Rough figures, taken from calculations and perturbed at random.

Our approximate r2SCAN meta-GGA estimate of the 3D migration barrier for diffusion of Zr-site Al via Zr vacancies in rocksalt ZrN (remark: The lowest form has the vacancy as far from the guest as the definition allows, so they may repel, and be kept together only by the definition) is about 4.71 eV.
For a system consisting of S migration by the interstitial mechanism in MgO (Fm-3m, rock-salt, charge +2), the approximate HSE06 hybrid DFT migration barrier within the (1 1 1) plane is 0.34 eV.
For Ni migration by the interstitial mechanism in AlAs (F-43m, zinc-blende, charge 0), the 3D migration barrier at the approximate HSE06 hybrid DFT level of theory is 0.64 eV.
This section concerns Ta migration by the interstitial mechanism in Sc2O3 (Ia-3, bixbyite, charge +5) (remark: r2SCAN's barrier changed by -0.33 eV from the smaller supercell to the larger, so it may not be converged in the cell's size), whose 3D migration barrier in approximate r2SCAN meta-GGA is about 3.6 eV.
The 3D migration barrier for La migration by the interstitial mechanism in Al2O3 (R-3c, corundum, charge +3) (remark: r2SCAN's barrier changed by -0.49 eV from the smaller supercell to the larger, so it may not be converged in the cell's size; In r2SCAN a form with the displaced host atom further from the guest, or the host further rearranged, lies up to 0.6 eV below the lowest compact form), according to approximate HSE06 hybrid DFT, is about 4.3 eV.
Using approximate r2SCAN meta-GGA, we find that the E_mig along [0 0 1] for B migration by the interstitial mechanism in HfSiO4 (I41/amd, zircon-type, charge +3) is about 0.53 eV.
The approximate r2SCAN meta-GGA data give the E_mig along [0 1 0] for Gaᵢ migration in θ-Al₂O₃ (q=+1) as about 1.0 eV.
[approximate r2SCAN meta-GGA] The E_mig along [0 0 1] for Niᵢ migration in orthorhombic Si₂N₂O (q=0) is about 0.71 eV.
